Estimated by a model fitted to DFT

When Imm2 Cu2SnTe3(101)/Pm-3n Nb3Ge(111) is calculated with ML-r²SCAN+rVV10, the work of interfacial separation is 2.85 J/m².

We ran ML-r²SCAN+rVV10 on Pm-3m ScPd3(100)/P2_12_12 Pd7Se4(010) and found that its work of interfacial separation is 3.02 J/m².

When Pm-3m TmAu(110)/Fm-3m NaH(100) is calculated with ML-r²SCAN+rVV10 (remark: this method failed a lab check: work of separation), the work of interfacial separation is 0.82 J/m².

When Fm-3m YB12(100)/R-3m BaTiF6(10-10) is calculated with ML-r²SCAN+rVV10 (remark: this method failed a lab check: work of separation), the work of interfacial separation is 0.59 J/m².

We ran ML-r²SCAN+rVV10 on Fd-3m LiZn(111)/Fm-3m SrCl2(111) (remark: this method failed a lab check: work of separation) and found that its work of interfacial separation is 0.3 J/m².

When P63/mmc Cd(10-10) on P63/mmc NiAs(10-11) is calculated with ML-r²SCAN+rVV10, the work of interfacial separation is 1.66 J/m².

We ran ML-r²SCAN+rVV10 on P6_3/mmc PtSb(10-11)/Fm-3m TiC(100) and found that its work of interfacial separation is 2.11 J/m².

When P6_222 NbSi2(0001)/Fm-3m Co(111) is calculated with ML-r²SCAN+rVV10, the work of interfacial separation is 4.27 J/m².